Estimated by a model fitted to DFT

crystal; symmetry; case; theory; result
GaN; -; Ti_Ga-Ba_Ga; ML-predicted HSE06 hybrid DFT; pair binding energy (Ba_Ga (q = +1) + Ti_Ga (q = +1) ⇌ (Ba_Ga-Ti_Ga) (q = +2), energy released on pairing) 0.07 eV
monoclinic ZrO2; P21/c; W on Zr's site next to interstitial K; ML-estimated HSE06 hybrid DFT; pair binding energy (W_Zr (q = -1) + K_i (q = +1) ⇌ (W_Zr-K_i) (q = 0), energy released on pairing) 0.48 eV
4H-SiC; -; B_C-Ag_Si; surrogate HSE06 hybrid DFT; pair binding energy (Ag_Si (q = -1) + B_C (q = -1) ⇌ (Ag_Si-B_C) (q = -2), energy released on pairing) 0.54 eV
cubic diamond (C); -; S_C-La_C; ML-estimated HSE06 hybrid DFT; pair binding energy (La_C (q = -1) + S_C (q = 0) ⇌ (La_C-S_C) (q = -1), energy released on pairing) 1.63 eV